Surrogate-model predictions

Crystal	Space group	System	Method	Remark	Result
zinc-blende GaAs	-	vacant Ga site immediately neighbouring the Ag-on-Ga substitution	surrogate HSE06	shallow levels aren't counted	transition level above valence band (0/-1) 0.36 eV
CdTe	F-43m	Sb hopping via vacancies, zinc-blende, on Cd's site, paired with a vacancy of Cd, charge +1	ML-estimated HSE06	-	long-range migration barrier 1.68 eV
β-Ga2O3	-	Se on O's site next to interstitial K	estimated HSE06	shallow levels aren't counted	ε(+3/+1) above the valence band maximum 1.14 eV
rock-salt MgO	-	N on O's site next to P on O's site	ML-predicted HSE06	-	binding energy (attraction positive) for N_O(+1) + P_O(+3) → N_O–P_O(+4) 2.63 eV
In2O3	-	As_i(+1), bixbyite	estimated r2SCAN	-	rate-limiting migration barrier 1.22 eV
HfZrO4	Pc	one Hf atom in place of a host Zr atom as a nearest neighbour of Y substituting for Hf, an ordered alloy	ML-predicted HSE06	-	binding energy (positive if they attract) (Hf_Zr(-1) + Y_Hf(-1) → Hf_Zr–Y_Hf(-2)) -0.05 eV
wurtzite GaN	-	O on N's site next to interstitial Na	surrogate HSE06	-	equilibrium binding energy at mid-gap -0.53 eV
α-Al2O3	R-3c	Hf_Al-Na_i pair	ML-estimated HSE06	-	reaction energy gain for Hf_Al(-2) + Na_i(+1) → Hf_Al–Na_i(-1) 2.05 eV
wurtzite AlN	-	Ti-on-Al substitution with As substituting for N as its nearest neighbour	ML-predicted HSE06	shallow levels aren't counted	transition level for +2/+1 relative to the VBM 0.54 eV
sinoite (Si2N2O)	-	As_O-O_N pair	ML-predicted HSE06	shallow levels aren't counted	ε(0/-2) referenced to the valence band edge 5.11 eV
monoclinic HfO2	-	Na occupying one Hf site next to Si occupying one O site	estimated HSE06	shallow levels aren't counted	thermodynamic charge transition level (-4/-5) from the valence band 4.5 eV
zinc-blende InP	-	complex of one Nb atom in place of a host In atom and Be at a site normally held by In at nearest-neighbour separation	estimated HSE06	shallow levels aren't counted	ε(+1/0) − E_V 1.01 eV
beta-Si3N4	-	Nb on Si's site next to interstitial O	ML-HSE06	-	binding energy (positive if they attract) (Nb_Si(+1) + O_i(-2) → Nb_Si–O_i(-1)) 2.51 eV
monoclinic ZrO2	P21/c	Be_Zr-Cl_O pair	estimated HSE06	-	binding energy (positive if they attract) (between neutral defects) 5.44 eV
low quartz (SiO2)	-	Ga substituting for Si and the Te_O substitutional defect side by side	ML-HSE06	shallow levels aren't counted	0/-1 level relative to the VBM 3.54 eV
Y3Al5O12	-	Cl(O) diffusing via V(O), q = +3, garnet	ML-predicted HSE06	-	rate-limiting migration barrier 1.81 eV
2H-WS2	P63/mmc	vacancy on the S sublattice with a single Ca atom replacing W as its nearest neighbour	estimated HSE06	-	complex binding energy, Ca_W(0) + v_S(0) → Ca_W–v_S(0) 1.37 eV
SiC	P63mc	+1 state of La_C + V_C complex, 4H	surrogate r2SCAN	-	rate-limiting migration barrier 5.77 eV
cuprite Cu2O	-	interstitial Ge atoms carrying total charge +4	ML-estimated r2SCAN	-	migration barrier 0.83 eV
rutile SnO2	-	F substituting for O immediately neighbouring substitutional Br on the O site	ML-estimated HSE06	-	pair binding energy (Br_O(+1) + F_O(+1) → Br_O–F_O(+2)) -0.16 eV
wurtzite BeO	-	Cl at a site normally held by O adjacent to Hf occupying one Be site	estimated HSE06	shallow levels aren't counted	E(+3/+1) − E_VBM 5.58 eV
bixbyite Y2O3	-	substitutional W on the Y sublattice diffusing with a Y vacancy, q = 0	ML-estimated HSE06	-	hopping barrier for long-range diffusion 3.3 eV
2H-MoS2	-	Zn_Mo-V_Mo complex	estimated HSE06	-	binding energy, neutral complex from neutral partners 1.66 eV
C	Fd-3m, No. 227	interstitial Cu atom adjacent to an interstitial vanadium atom	surrogate DFT-HSE06	shallow levels aren't counted	double donor level (2+/+) above E_v 1.58 eV
SrTiO3	I4/mcm	N substituting O and migrating via a O vacancy in charge state +3, tetragonal	estimated r2SCAN	-	long-range migration barrier 1.05 eV
La2O3	P-3m1	Pd atom at an interstitial site [+2], hexagonal	surrogate r2SCAN	-	long-range migration barrier 1.49 eV
rutile GeO2	P42/mnm	Ag replacing a Ge atom paired with a Na interstitial	estimated HSE06	-	binding energy for Ag_Ge(0) + Na_i(+1) → Ag_Ge–Na_i(+1) 0.43 eV
bixbyite Sc2O3	-	complex of Ti substituting for Sc and a H interstitial	ML-estimated HSE06	shallow levels aren't counted	transition level above valence band (0/-1) 4.57 eV
germanium	-	one Bi atom in place of a host Ge atom in the first coordination shell of Sr substituting for Ge	ML-estimated HSE06	shallow levels aren't counted	distance of the +1/0 level below the conduction band 0.52 eV
fluorite CaF2	-	P substituting for Ca paired with interstitial Be	surrogate HSE06	-	complex binding energy, P_Ca(-1) + Be_i(0) → P_Ca–Be_i(-1) 3.17 eV
AlAs	-	vanadium interstitial defect next to a Mg-on-Al substitution	ML-predicted HSE06	shallow levels aren't counted	(+1/0) level relative to the valence band maximum 1.08 eV